None of the values below was calculated or measured; each is a machine-learned estimate of what the named method would yield. Some random noise has been added.

The ML-estimated r²SCAN result for the energy of segregation (dopant at the optimal interface site minus dopant in the semiconductor) of a single S atom replacing Si sitting between the a-Sc0.9Hf0.1O1.55 film and the Si(100) surface (remark: an idealized interface; a learned potential made the glass) is -1.0 eV.
Here the impurity-modified work of separation for In(101) in contact with Nb-terminated NbB2(0001) (aluminium diboride structure) across an interface containing a sheet density of 9.3e14 Cl atoms per cm² (remark: not checked against measurements) is given by ML-estimated r²SCAN as 0.08 J/m².
Method: ML-estimated r²SCAN; property: dopant segregation energy; structure: an interface between LaGe and Si(100) containing the W interstitial (remark: an idealized interface); value: -2.1 eV.
The entry for an extra Au atom between lattice sites where Ti3Cu4 meets Si(100) (remark: an idealized interface) records the ML-estimated r²SCAN segregation energy (minimum dopant energy over interface sites minus its energy within the semiconductor) as -2.8 eV.
The short answer is that the ML-estimated r²SCAN segregation energy (minimum dopant energy over interface sites minus its energy within the semiconductor) for Al on a host lattice site at the interface of NbSi2 on SiGe(100) (remark: an idealized interface) is -1.0 eV.
ML-estimated r²SCAN segregation energy (energy change on moving the dopant from inside the semiconductor to its most stable interface site) for Zr at an interstitial site at the buried interface of HfRh3-covered Si(111) (remark: an idealized interface): about -3.2 eV.
Here the trap binding energy (last interstitial only, all species neutral, positive if trapped) for one Fe atom in an interstitial position bound to the In2V cluster in diamond-cubic Ge (Fd-3m) is given by ML-estimated HSE as 1.63 eV.
Method: ML-estimated HSE; property: pair binding energy for neutral pair from neutral constituents (> 0 is attractive); structure: a substitutional Sc impurity at the Si site adjacent to a substitutional Co impurity at the Si site in zinc-blende Si0.5Ge0.5 (an ordered alloy); value: about 0.2 eV.
Note on the complex formed by a rhenium atom occupying a germanium lattice site and an aluminum atom occupying a germanium lattice site in zinc blende SiGe (F$\bar{4}$3m, an ordered alloy): E$_b$ (neutral defects, positive if bound) with ML-estimated HSE is about -0.10 eV.
The ML-estimated HSE prediction for the binding energy (neutral pair relative to its separate neutral parts, positive if bound) of the Na adatom paired with a single Sb atom replacing W at nearest-neighbour distance in single-layer WSe2 is about 2.0 eV.
For the Sc_i defect where Al meets SiGe(100) (remark: an idealized interface), the ML-estimated r²SCAN interface segregation energy (lowest-energy interface site minus semiconductor bulk site) is about -2.62 eV.
